# Surrogate-model predictions for real and hypothetical materials (not simulated directly)

Crystal; Functional; Remark; Result
YAl0.25In0.75O3/Sr0.5Pb0.5HfO3 heterostructure, pseudomorphic on SrTiO3(001); an ML model of a dielectric-dependent hybrid + SOC; this method failed a lab check; valence band offset ΔE_v (positive if lower in Sr0.5Pb0.5HfO3) -0.60 eV
SrTiO3/AgTaO3 heterostructure, pseudomorphic on Sr0.5Pb0.5HfO3(001); an ML model of a dielectric-dependent hybrid + SOC; this method failed a lab check; valence band offset ΔE_v (positive if lower in AgTaO3) -0.08 eV
Sr0.5Pb0.5TiO3/BiGa0.25Sc0.75O3 heterostructure, pseudomorphic on SrTiO3(001); an ML model of a dielectric-dependent hybrid + SOC; this method failed a lab check; valence band offset ΔE_v (positive if lower in BiGa0.25Sc0.75O3) 0.11 eV
SrZr0.5Sn0.5O3/BaTi0.25Ge0.75O3 heterostructure, pseudomorphic on KTa0.75Nb0.25O3(001); an ML model of a dielectric-dependent hybrid + SOC; this method failed a lab check; valence band offset ΔE_v (positive if lower in BaTi0.25Ge0.75O3) -0.84 eV
β-Al1.5Ga0.5O3/β-AlGaO3 heterostructure, pseudomorphic on β-Ga2O3(001); an ML model of a dielectric-dependent hybrid + SOC; this method failed a lab check; valence band offset ΔE_v (positive if lower in β-AlGaO3) -0.17 eV
La0.5Bi0.5GaO3/PbTiO3 on PbZrO3(001); an ML model of a dielectric-dependent hybrid + SOC; this method failed a lab check; valence band offset ΔE_v (positive if lower in PbTiO3) -0.47 eV
β-Al0.75Ga1.25O3/β-AlGaO3 heterostructure, pseudomorphic on β-In0.25Ga1.75O3(010); an ML model of a dielectric-dependent hybrid + SOC; this method failed a lab check; valence band offset ΔE_v (positive if lower in β-AlGaO3) 0.03 eV
Ba0.5Ca0.5Hf0.25Ti0.75O3/BiScO3 heterostructure, pseudomorphic on KNbO3(001); an ML model of a dielectric-dependent hybrid + SOC; this method failed a lab check; valence band offset ΔE_v (positive if lower in BiScO3) -0.95 eV
β-Ga2O3/β-Al1.5Ga0.5O3 heterostructure, pseudomorphic on β-Ga2O3(010); an ML model of a dielectric-dependent hybrid + SOC; this method failed a lab check; valence band offset ΔE_v (positive if lower in β-Al1.5Ga0.5O3) 0.13 eV
β-Al0.75In0.25GaO3/β-Al0.5Ga1.5O3 heterostructure, pseudomorphic on β-AlIn0.25Ga0.75O3(−201); an ML model of a dielectric-dependent hybrid + SOC; this method failed a lab check; valence band offset ΔE_v (positive if lower in β-Al0.5Ga1.5O3) 0.09 eV
AgTa0.75Nb0.25O3/KTaO3 on K0.5Na0.5NbO3(001); an ML model of a dielectric-dependent hybrid + SOC; this method failed a lab check; valence band offset ΔE_v (positive if lower in KTaO3) 0.76 eV
AgTa0.25Nb0.75O3/BaSn0.5Ti0.5O3 on K0.5Ag0.5Ta0.75Sb0.25O3(001); an ML model of a dielectric-dependent hybrid + SOC; this method failed a lab check; valence band offset ΔE_v (positive if lower in BaSn0.5Ti0.5O3) 0.92 eV